Machine-learning estimates, not calculations

Q: What does ML-predicted HSE06 give for a single Ta atom replacing Ga as a nearest neighbour of Hf substituting for Ga in wurtzite GaN?
A: The binding energy (positive if they attract) (Fermi level at the valence band's top) is -0.8 eV.

Task: estimate the ML-predicted HSE06 result for a nearest-neighbor pair of a Ge_i interstitial and a C_i interstitial in diamond-cubic Ge (Fd-3m) (remark: shallow levels aren't counted).
Answer: transition level above valence band (+1/0) 0.32 eV

Task: estimate the estimated HSE06 result for S on C's site next to interstitial Li in diamond (remark: shallow levels aren't counted).
Answer: ε(+3/+2) above the valence band maximum 0.65 eV

Task: estimate the ML-estimated HSE06 result for interstitial Ni next to Ga substituting for Al in θ-Al2O3 (remark: shallow levels aren't counted).
Answer: ε(+2/+1) − E_V 2.17 eV

Task: estimate the ML-predicted HSE06 result for a single Ni interstitial and the Si interstitial on neighbouring sites in Si-I (remark: shallow levels aren't counted).
Answer: 0/-1 level, VBM-referenced 1.04 eV

Task: estimate the ML-predicted HSE06 result for substitutional iodine on the oxygen sublattice paired with a potassium atom occupying a silicon site in α-quartz SiO2 (remark: shallow levels aren't counted).
Answer: 0/-1 level, VBM-referenced 3.31 eV

Q: What does ML-estimated HSE06 give for the 1NN complex of the Y_Hf substitutional defect with substitutional S on the O site in polar orthorhombic HfO2?
A: The defect-pair binding energy for S_O(+6) + Y_Hf(-1) → S_O–Y_Hf(+5) is 1.32 eV.

Q: What does surrogate HSE06 give for one La atom in place of a host B atom as a nearest neighbour of the N monovacancy in bulk hexagonal BN (remark: shallow levels aren't counted)?
A: The transition level below conduction band (+1/0) is 2.58 eV.

Task: estimate the estimated HSE06 result for one Li atom in place of a host Ce atom as a nearest neighbour of a vacant O site in ceria (CeO2) (Fm-3m).
Answer: fixed-charge binding energy (q = +2) 1.05 eV

Q: What does ML-estimated HSE06 give for mobile interstitial C, q = -2 in β-Si3N4?
A: The migration barrier is 1.08 eV.

Task: estimate the surrogate HSE06 result for P on Si's site next to Sn on C's site in 3C-SiC.
Answer: complex binding energy with E_F at the conduction band's bottom 0.53 eV

Q: What does ML-predicted HSE06 give for Hf on La's site next to Lu on La's site in hexagonal La2O3?
A: The binding energy of the complex formed via Hf_La(+1) + Lu_La(0) → Hf_La–Lu_La(+1) is 0.22 eV.

Q: What does ML-predicted HSE06 give for the first-neighbour pair formed by substitutional La on the Hf site and In at a site normally held by Zr in HfZrO4 (Pc) (an ordered alloy) (remark: shallow levels aren't counted)?
A: The CBM-referenced depth of ε(0/-2) is 4.38 eV.

Task: estimate the ML-predicted r2SCAN result for the P interstitial, q = +1 in bulk 2H-WS2.
Answer: diffusion barrier 1.01 eV

Task: estimate the ML-estimated HSE06 result for C on Te's site next to I on Te's site in zinc-blende CdTe.
Answer: binding energy of the -1 complex 0.65 eV

Task: estimate the ML-predicted HSE06 result for substitutional N on the O site next to Ag substituting for Ge in rutile GeO2.
Answer: binding energy (positive if they attract) (Ag_Ge(0) + N_O(0) → Ag_Ge–N_O(0)) 1.52 eV